# Approximate values from a learned model for real and hypothetical materials

formula & symmetry & method & result \\
\hline
SnAsO$_4$ & P2$_1$/c & ML-HSE & electronic contribution to the dielectric constant 3.6 \\
RaCaZn$_2$Te$_4$ & R3m & ML-HSE & electronic contribution to the dielectric constant 6.7 \\
Be$_2$Si$_6$HgO$_{15}$ & R3 & ML-r2SCAN and r2SCAN+rVV10 & electronic contribution to the dielectric constant 2.4 \\
P$_2$Te$_2$S & R$\bar{3}$m & ML-HSE06+D3 & electronic contribution to the dielectric constant 28 \\
Ba2ClF3 & P4/nmm & ML-r²SCAN & r2SCAN electronic dielectric constant 2.6 \\
Sr$_4$Mg$_2$TeSO$_{12}$ & P$\bar{1}$ & ML-r²SCAN & electronic contribution to the dielectric constant 3.4 \\
Heusler alloy Ru$_2$TiGe & - & ML-r²SCAN & electronic contribution to the dielectric constant 28 \\
BiSc2SbO8 & Cmmm & ML-HSE & electronic contribution to the dielectric constant 4.4 \\
LiYO$_2$ & R$\bar{3}$m & ML-HSE06, on the structure from r2SCAN & optical dielectric constant ε$_∞$ calculated with HSE06 3.3 \\
Na2CuTaSe4 & P-42m & ML-r²SCAN & r2SCAN electronic dielectric constant 3.9 \\
Cd$_2$V$_3$O$_8$ & P1 & ML-r2SCAN+U and HSE06 & electronic contribution to the dielectric constant 5.0 \\
Ba$_2$TiO$_4$ & I4/mmm & ML-r2SCAN0 & electronic contribution to the dielectric constant 4.2 \\